These calculated values have been blurred a little, so none is exact.

The segregation energy E_seg from the bulk for Se substituting for Si in plane 5 (site 8, 4 Si neighbors) at the a-Ti0.50Si0.50/Si interface, wide sample 1, according to approximate HSE06 + SOC, is about -0.01 eV.
Here the segregation energy E_seg from the bulk for sample 10 of the contact of amorphous Ti0.50(Si,Ge)0.50 on Si0.5Ge0.5 with Ge replaced by In at plane 5, site 3 (2 Ge and 2 Si neighbours) is given by approximate r2SCAN (VASP, unrelaxed, k points: 4, spin orbit: False) as -0.32 eV.
For reference, the approximate r2SCAN (VASP, unrelaxed, cells: 4, k points: 2) segregation energy E_seg from the bulk for B for Si in plane 2 (site 1, with 4 Si as neighbours) at a contact of amorphous Ti0.50Si0.50 on Si, sample 14 is -0.67 eV.
What does approximate HSE06 + SOC give for the segregation energy E_seg from the bulk of P for Ge in the film (site 5, with 3 Ti, 2 Ge and 1 Si as neighbours) at a contact of amorphous Ti0.33(Si,Ge)0.67 on Si0.5Ge0.5, sample 4? -1.3 eV.
